Neural-network predictions for real and hypothetical materials:

* Ca2GaGeP [P21/m]: ML-r2SCAN+rVV10 estimated band gap volume deformation potential 1.38 eV
* NaPr2SbO6 [P-1, triclinic]: ML-r2SCAN (remark: 4f levels left out) estimated band gap volume deformation potential -5.98 eV
* Cs2ZnO2 [P21/c, monoclinic]: ML-r2SCAN estimated band gap volume deformation potential -4.05 eV
* GdZnAsO [R-3m]: ML-r2SCAN estimated band gap volume deformation potential -1.96 eV
* YInTe2 [P63/mmc, hexagonal]: ML-r2SCAN+rVV10 estimated band gap volume deformation potential 5.71 eV
* CoZr2Cl10 [Cc]: ML-r2SCAN+U+rVV10 estimated band gap volume deformation potential 1.19 eV
* O4H14Br4N2Pb [P-1, triclinic]: ML-r2SCAN+rVV10 estimated band gap volume deformation potential 1.08 eV
* Mn4Te4H21Cl3 [Pbca, orthorhombic]: ML-r2SCAN+U estimated band gap volume deformation potential 2.15 eV